These calculated values have been blurred a little, so none is exact.

For Re on Mo's site next to a vacancy of S in 2H-MoS2 (P63/mmc), the approximate DFT (r2SCAN) E(d = 5.08 Å) − E(nearest pair) for q = +1 (lowest found) is about 0.30 eV.
Using approximate DFT (r2SCAN), we find that the unrelaxed work of separation for the interface between crystalline Zr3HfN4 and amorphous HfSiO4, with 7 interfacial O atoms per nm² (remark: a learned potential made the glass) is about 3.0 J/m^2.
The table lists the approximate DFT (r2SCAN) Gibbs energy of GB segregation for Co in Ni at 400 K as 0.07 eV.
At the approximate hybrid DFT (HSE06) level, the (0/2-) CTL below the CBM for the complex formed by a substitutional C impurity at the N site and the H interstitial in c-BN is 0.10 eV.
Approximate r2SCAN+rVV10 with HSE06 band edges | a film of aragonite-type LaBO3(011) on orthorhombic BeSiN2(100) | conduction band discontinuity ΔE_c (positive if higher in LaBO3) | about -0.99 eV
The approximate DFT (r2SCAN) data give the interfacial interstitial energy relative to the main interface site for the In0.25Ga0.75N/GaN(0001) heterojunction with an interfacial Cl interstitial (2.85 x 10^14 cm^-2) as about 0.0 eV.
Evaluating the (1+/0) CTL above the VBM for the complex formed by a substitutional Al impurity at the Si site and a substitutional P impurity at the Si site in zircon-type HfSiO4 with approximate DFT (r2SCAN) gives about -0.5 eV.
For N migration by the vacancy mechanism in GaP (F-43m, zinc-blende, on P's site, paired with a vacancy of P, charge +1) (remark: At the lowest form or the saddle a carrier is only weakly bound, and spreads over much of the supercell), the approximate DFT (r2SCAN) E_m (3D) is about 3.19 eV.
Modelling H_i migration in monoclinic HfO2 (q = +1) with approximate DFT (r2SCAN), one finds that the migration barrier in the (1 0 0) plane is about 0.74 eV.
In this work, the (2-/3-) CTL above the VBM for the complex formed by a substitutional N impurity at the O site and a substitutional Sr impurity at the Hf site in ferroelectric orthorhombic HfO2 at the approximate PBE0 level is about 3.3 eV.
With approximate hybrid DFT (HSE06), the dopant energy at the interface relative to that in bulk Al0.5Ga0.5As for the Al0.5Ga0.5As/GaAs(001) heterojunction with an interfacial Cu interstitial (1.56 x 10^14 cm^-2) is 0.0 eV.
[approximate hybrid DFT (HSE06)] The metastable (2+/1+) CTL above the VBM for C on N's site next to interstitial Ga in wurtzite GaN (P63mc) is 2.27 eV.
For S in place of As or P at the interface of In0.5Ga0.5As on InP(001) (1.43×10¹⁴ per cm²), the approximate DFT (r2SCAN) ΔE (replacing P in InP atomic layer 6, with respect to the main interface site) is about 0.07 eV.
For a system consisting of interstitial H next to interstitial H in alpha-quartz SiO2 (P3221) (remark: the host may rearrange around H_i–H_i(-2)), the approximate hybrid DFT (HSE06) (0/2-) CTL below the CBM is about 0.2 eV.
For the complex formed by a substitutional Sn impurity at the Ga site and a Zn antisite on the Ga site in monoclinic InGaZnO4 (P2/m, no. 10, ordered alloy structure), the E(d = 4.61 Å) − E(nearest pair) for q = 0 (lowest found) at the approximate DFT (r2SCAN) level of theory is 0.28 eV.
